compound & symmetry & system & theory & remark & result \\
\hline
(110)-oriented NiSbO$_4$ surface & No. 65 & - & ML-r2SCAN & - & vacuum work function 6.98 eV \\
LiB$_{18}$N$_{18}$ & No. 12 & - & ML-r²SCAN+rVV10 & - & incompressibility 147 GPa \\
Ca$_4$TeSe$_3$ & No. 160 & - & ML-r2SCAN & - & enthalpy of formation -1.92 eV/atom \\
LaY$_{12}$ScAl$_6$ & No. 38 & - & ML-r2SCAN & - & estimated electronic band gap 0.00 eV \\
amorphous AlBYO$_x$ (Al:B:Y = 74:21:5) & - & - & ML-r²SCAN+rVV10 & a learned potential made the glass & formation energy relative to the pure elements -3.12 eV/atom \\
amorphous InZnWO$_x$ (In:Zn:W = 81:14:5) & - & - & ML-r²SCAN+rVV10 & a learned potential made the glass & mass density 6.83 g cm⁻³ \\
ErWO$_4$Cl & No. 12 & H interstitial defect & ML-r²SCAN with HSE06 band edges & further charges may be stable; 4f levels left out & E(+/0) - E$_{VBM}$ 3.05 eV \\
TiSi$_2$(010) (Cmcm)/rhombohedral Ga$_2$O$_3$(01$\bar{1}$2) interface & - & - & ML-r²SCAN+rVV10 with HSE06 band edges & this method failed a lab check & φ$_{Bn}$ 0.67 eV \\
(110)-oriented K$_2$CuO$_2$ surface & No. 139 & from the bulk band edges & ML-r2SCAN & - & ionization potential 3.85 eV \\
K2VO(P2O7) & P212121 & - & ML-r²SCAN+U & - & direction-averaged coefficient of linear thermal expansion (CLTE) at room temperature 17.6 ppm/°C \\
Ge-doped Cu at 500 K & - & - & ML-r2SCAN & - & segregation free energy at grain boundaries (ΔF$_{seg}$) -0.39 eV \\
amorphous silicon-carbon-nitrogen (52 at.% Si, 27 at.% C and 21 at.% N, mass density 2.371 g cm⁻³) & - & - & ML-r²SCAN+rVV10 & a learned potential made the glass & modulus of elasticity 171 GPa \\
Sc$_2$Mg$_2$Cu$_2$TaHg & No. 115 & pair of Cu_Hg and Hg_Cu antisite defects, charge: 0 & ML-r2SCAN & - & site-exchange energy for two neighboring atoms -0.16 eV \\
In$_3$Ga$_8$CuSe$_4$O$_{16}$ & No. 191 & Cu vacancy & ML-HSE06 & further charges may be stable & E(0/-) - E$_{VBM}$ 0.49 eV \\
In$_3$GaO$_6$ & No. 36 & - & ML-r2SCAN & - & average LTC at room temperature excluding isotope scattering, from r2SCAN Boltzmann transport calculations 4.6 W/mK \\
Sc$_9$Ga$_6$Ni$_5$Te$_2$Ru$_7$ & No. 65 & - & ML-r2SCAN & - & incompressibility 133 GPa \\
amorphous SiO2/HfO2 with an oxide layer of 75% Sr and 25% Be & - & - & ML-r2SCAN & a learned potential made the glass; this method failed a lab check; the HfO2 is largely crystalline & V$_t$ shift -0.956 V \\
Ba$_6$SnNb$_4$O$_{18}$ & No. 166 & substitutional La on the Ba site & ML-HSE06 & further charges may be stable & E(+/0) - E$_{VBM}$ 4.13 eV \\
Zr2GaN & P63/mmc & (0001) surface & ML-r2SCAN & - & specific surface energy 2.06 J/m2 \\
Mg2ON & P4/mmm & (001) surface & ML-BEEF-vdW, on RPBE's structures & - & BEEF-vdW-computed energy of adsorption for OH 0.05 eV \\
Ba$_{0.5}$Ca$_{0.5}$Zr$_{0.25}$Sn$_{0.75}$O$_3$/PbTiO$_3$ heterojunction on SrZr$_{0.5}$Hf$_{0.5}$O$_3$(001) & - & - & an ML model of a dielectric-dependent hybrid + spin-orbit coupling & this method failed a lab check & E$_c$(PbTiO$_3$) - E$_c$(Ba$_{0.5}$Ca$_{0.5}$Zr$_{0.25}$Sn$_{0.75}$O$_3$) -1.02 eV \\
(112)-oriented Sr$_8$BiSc$_{11}$O$_{24}$Se$_2$ surface & No. 81 & - & ML-r2SCAN & - & specific surface energy 1.11 J/m2 \\
amorphous Si82Fe13Sc5 oxide & - & - & ML-r²SCAN with HSE06's shift & a learned potential made the glass; this method failed a lab check & estimated Tauc optical gap 5.26 eV \\
SrAl2Si2O8 & C2 & - & ML-r2SCAN & - & enthalpy of formation -3.25 eV/atom \\